Surrogate-model predictions

At the estimated hybrid DFT (HSE06) level, a Ba–Te defect pair (Ba(Hf)–Te(O)) in baddeleyite-type HfO2 shows a binding energy (positive if they attract) (between neutral defects) of 3.25 eV.

According to surrogate hybrid DFT (HSE06), migration of the H interstitial in β-Ga2O3 (charge state -1) has a migration barrier of 0.96 eV.

At the ML-hybrid DFT (HSE06) level, a Hf–N defect pair (Hf(Ga)–N(i)) in GaN (remark: shallow levels aren't counted) shows a transition level above valence band (+2/+1) of 0.93 eV.